Machine-learning estimates, not calculations

1. rutile GeO2 [P42/mnm], Y on Ge's site next to interstitial Cu: ML-predicted HSE06 defect-pair binding energy for Y_Ge(0) + Cu_i(+2) → Y_Ge–Cu_i(+2) 0.91 eV
2. InGaZnO4 [P2/m], substitutional Sn on the Ga sublattice beside Ba in place of one Ga atom, an ordered alloy: surrogate HSE06 reaction energy gain for Ba_Ga(-1) + Sn_Ga(+1) → Ba_Ga–Sn_Ga(0) 0.36 eV
3. β-Ga2O3 [C2/m], nearest-neighbor pair of a Li_Ga substitution and Cd in place of one Ga atom: ML-HSE06 association energy for Cd_Ga(-1) + Li_Ga(+1) → Cd_Ga–Li_Ga(0) 1 eV
4. wurtzite ZnO, substitutional Ca on the Zn site next to the Zn monovacancy: estimated HSE06 binding energy (positive if they attract) (Ca_Zn(0) + v_Zn(-2) → Ca_Zn–v_Zn(-2)) 0.24 eV